formula  symmetry  theory  conduction-band effective mass [mₑ]
MgInF₃ (magnesium indium fluoride)  Pm-3m, #221  ML-r²SCAN  0.42
H₂ITb  R-3m, #166  ML-r²SCAN  0.80
NaBiNiCl6  P63/m  ML-r2SCAN+rVV10  14.4
Tb2PtCl3  C2/m  ML-r2SCAN+rVV10  1.63
Sr₂CdCl₆ (strontium cadmium chloride)  C2/m, #12  ML-r2SCAN+rVV10  0.56
C₅Li₉N₂O₈Y  C2, #5  ML-r²SCAN  3.1
ZrZnCuO₄ (zirconium zinc copper oxide)  P2₁/c, #14  ML-r2SCAN+U  5.5
K₃LiMo₂O₈ (potassium lithium molybdenum oxide)  C2/c, #15  ML-r²SCAN  8.1
KYMnS₃ (potassium yttrium manganese sulfide)  Cmcm, #63  ML-r2SCAN+rVV10  2.58
Nd2Mg14Ni7Sn14Te38  Pmn21  ML-r2SCAN+rVV10  1.29
La₂O₅Sb  P2₁, #4  ML-r2SCAN+rVV10  1.83
H₁₂IrMgNaY₂  R3m, #160  ML-r²SCAN  0.77
CsAgZrTe₃ (cesium silver zirconium telluride)  Cmc2₁, #36  ML-r2SCAN+rVV10  0.69
BaMnN3  C2/m  ML-r²SCAN  3.0
NaScSn2Cl8  Cm  ML-r2SCAN+rVV10  2.31
Ca7HgO8  Ccc2  ML-r²SCAN  0.53
Cs₂Li₂ZrTe₄ (cesium lithium zirconium telluride)  C222, #21  ML-r2SCAN+rVV10  0.98
Co₂FrHNi₂S₂Te₂  P2₁/c, #14  ML-r²SCAN  2.40
F₂I₂Re  Immm, #71  ML-r2SCAN+rVV10  2.27
InTiO₃ (indium titanium oxide)  C2/m, #12  ML-r2SCAN+U  1.70
K3Sb7O9Se3  P63  ML-r²SCAN  1.19
Ba3Y2S6  C2/m  ML-r2SCAN+rVV10  0.54
C₂N₃Rb  R-3m, #166  ML-r²SCAN  1.26
H₄KP  Cmcm, #63  ML-r²SCAN  0.61